triclinic Y2MgNSe2F (P-1), (2 0 1) slab by ML-r2SCAN meta-GGA → ionization energy 5.08 eV
rhombohedral MgHfO3 (R3c), (11-20) slab by ML-r2SCAN meta-GGA → ionization energy 6.77 eV
hexagonal MgMn2Se3 (P6_3/mcm), (21-30) slab by ML-r²SCAN+rVV10 → ionization energy 5.21 eV
monoclinic MnV2Cr2F12 (C2/c), (0 0 1) slab by ML-r²SCAN+U → ionization energy 5.27 eV
monoclinic C12H17NO4S (P2_1), (0 0 1) slab by ML-r²SCAN+rVV10 → ionization energy 5.52 eV
orthorhombic InLaO3 (Pbcm), (1 0 0) slab by ML-r2SCAN meta-GGA → ionization energy 5.78 eV
tetragonal CdMgGe2Sb4 (I-4), (1 0 0) slab by ML-r2SCAN meta-GGA → ionization energy 4.69 eV
rhombohedral Dy2GeF2 (R-3m), (0001) slab by ML-r²SCAN+rVV10 (remark: 4f levels left out) → ionization energy 3.15 eV